# Predictions of a model fitted to DFT for materials that may not exist

Q: What does ML-vdW-DF3-opt2 give for Na2MnO2 [Immm]?
A: The estimated band-gap energy is 0.5 eV.